Estimates for ideal, clean interfaces

trigonal Ti2O(10-10) with an orthorhombic ZrSi(010) overlayer was studied in estimated r²SCAN+rVV10, where its ideal work of separation (W_sep) equals 3.87 J/m². TiO2(110) [P4_2/mnm] with a cubic Ni(111) overlayer was studied in estimated r²SCAN+rVV10 (remark: this method failed a lab check: work of separation), where its ideal work of separation (W_sep) equals 1.27 J/m². Zr(0001) on N-ended TaN(0001) (tungsten carbide structure) was studied in estimated r²SCAN+rVV10 (remark: this method has passed no lab check, and failed one on pairs that react), where its separation work equals 6.9 J/m². Within estimated r²SCAN+rVV10, tetragonal HfSiO4(101) with a cubic Cu(100) overlayer (remark: this method failed a lab check: work of separation) is found to have an ideal work of separation (W_sep) of 1.16 J/m². Within estimated r²SCAN+rVV10, rhombohedral Sr2NI(0001) with a hexagonal Hf(0001) overlayer (remark: this method failed a lab check: work of separation) is found to have an ideal work of separation (W_sep) of 0.56 J/m². rhombohedral BaTiF6(01-12) with an orthorhombic Cd2GeAs4(001) overlayer was studied in estimated r²SCAN+rVV10, where its ideal work of separation (W_sep) equals 0.25 J/m². Within estimated r²SCAN+rVV10, cubic Co2MnSi(111) with a tetragonal Nb3Si2(100) overlayer is found to have an ideal work of separation (W_sep) of 4.7 J/m². trigonal HfTe2(0001) with a rhombohedral NiS(02-21) overlayer was studied in estimated r²SCAN+rVV10, where its ideal work of separation (W_sep) equals 0.45 J/m². cubic MgCu2(110) with a hexagonal NbB2(10-11) overlayer was studied in estimated r²SCAN+rVV10, where its ideal work of separation (W_sep) equals 2.64 J/m². Within estimated r²SCAN+rVV10, orthorhombic Ca3SiO(100) with a hexagonal Ru(10-10) overlayer (remark: this method failed a lab check: work of separation) is found to have an ideal work of separation (W_sep) of 2.28 J/m². Within estimated r²SCAN+rVV10, I4/mcm Mo5Ge3(110) on Fm-3m InTe(110) is found to have an ideal work of separation (W_sep) of 2.08 J/m². orthorhombic SrSi6N8(100) with a tetragonal Ca4Sb2O(001) overlayer was studied in estimated r²SCAN+rVV10, where its ideal work of separation (W_sep) equals 1.67 J/m². GeO2(101) (rutile type) covered by Hf(0001) was studied in estimated r²SCAN+rVV10 (remark: this method failed a lab check: a work of adhesion's change between two substrates), where its separation work equals 6.54 J/m². P63/mmc Ta2AlC(0001) on Pbcn Mo2C(010) was studied in estimated r²SCAN+rVV10, where its ideal work of separation (W_sep) equals 5.39 J/m². Pm-3m Fe4N(111) on P4/mmm FePt(101) was studied in estimated r²SCAN+rVV10, where its ideal work of separation (W_sep) equals 5.08 J/m². Within estimated r²SCAN+rVV10, Fm-3m Cu(110) on F-43m YNiSb(110) (remark: this method failed a lab check: work of separation) is found to have an ideal work of separation (W_sep) of 2.56 J/m². Within estimated r²SCAN+rVV10, cubic Rb2Se(111) with a tetragonal Mo5Ge3(101) overlayer (remark: this method failed a lab check: work of separation) is found to have an ideal work of separation (W_sep) of 0.93 J/m². calcium hexaboride-type LaB6(111) covered by Ag(111) was studied in estimated r²SCAN+rVV10 (remark: this method has passed no lab check, and failed one on pairs that react), where its separation work equals 1.32 J/m². cubic LaTe(100) with a monoclinic Ni5Ge3(100) overlayer was studied in estimated r²SCAN+rVV10, where its ideal work of separation (W_sep) equals 2.38 J/m². C2/m TaAs2(20-1) on R-3m Pt2Te3(0001) was studied in estimated r²SCAN+rVV10, where its ideal work of separation (W_sep) equals 0.62 J/m². Mg-terminated cubic perovskite-type KMgF3(001) covered by TiN(001) was studied in estimated r²SCAN+rVV10 (remark: this method failed a lab check: a work of adhesion's change between two substrates), where its separation work equals 0.58 J/m². hexagonal ZrNi3(10-10) with a tetragonal FePt(001) overlayer was studied in estimated r²SCAN+rVV10, where its ideal work of separation (W_sep) equals 4.66 J/m². P63/mmc Ti2GaN(10-10) on Fm-3m BaS(100) was studied in estimated r²SCAN+rVV10 (remark: this method failed a lab check: work of separation), where its ideal work of separation (W_sep) equals 0.77 J/m². GaSe(0001) [P6_3/mmc] with a cubic MgCu2(111) overlayer was studied in estimated r²SCAN+rVV10 (remark: this method failed a lab check: work of separation), where its ideal work of separation (W_sep) equals 0.65 J/m². Within estimated r²SCAN+rVV10, Pm-3m BaNbO3(100) on Fd-3m Si(100) (remark: this method failed a lab check: work of separation) is found to have an ideal work of separation (W_sep) of 1.49 J/m². Within estimated r²SCAN+rVV10, P-31c Ti6O(10-10) on Cmcm CsCuO(100) (remark: this method failed a lab check: work of separation) is found to have an ideal work of separation (W_sep) of 2.07 J/m². cubic CuCl(110) with a cubic ScAuSn(110) overlayer was studied in estimated r²SCAN+rVV10, where its ideal work of separation (W_sep) equals 1.22 J/m². rutile-type IrO2(100) covered by Fe(110) was studied in estimated r²SCAN+rVV10 (remark: this method has passed no lab check, and failed one on pairs that react), where its separation work equals 3.92 J/m². Pm-3m YMg(100) on I4/mcm Cr5B3(101) was studied in estimated r²SCAN+rVV10, where its ideal work of separation (W_sep) equals 3.62 J/m². hexagonal Sc2O2S(0001) with a monoclinic Co2Al9(011) overlayer was studied in estimated r²SCAN+rVV10 (remark: this method failed a lab check: work of separation), where its ideal work of separation (W_sep) equals 1.45 J/m². tetragonal PrOCl(001) with a cubic Pt(100) overlayer was studied in estimated r²SCAN+rVV10 (remark: this method failed a lab check: work of separation), where its ideal work of separation (W_sep) equals 0.89 J/m². Within estimated r²SCAN+rVV10, orthorhombic Ag3AsS4(010) with a cubic Nb3Sn(111) overlayer (remark: this method failed a lab check: work of separation) is found to have an ideal work of separation (W_sep) of 3.19 J/m².